Estimated by a model fitted to DFT

## orthorhombic ScAlN2(010) [wurtzite (10-10)] with a cubic BaS(100) overlayer
estimated r2SCAN+rVV10 results
work of separation: 0.87 J/m²